Sr2Cu2Ge3IrRh4 [P4/mmm, tetragonal]
functional: ML-DFT-r2SCAN
optical reflectivity R at 550 nm: 51.6 %

Ru2GaNi [P-1, triclinic]
functional: ML-DFT-r2SCAN
optical reflectivity R at 550 nm: 64.1 %

La3CuAl3Si2 [P-62m]
functional: ML-DFT-r2SCAN
optical reflectivity R at 550 nm: 57.5 %

Ga4Sn2Bi5 [Pca21, orthorhombic]
functional: ML-r2SCAN+rVV10
optical reflectivity R at 550 nm: 73.1 %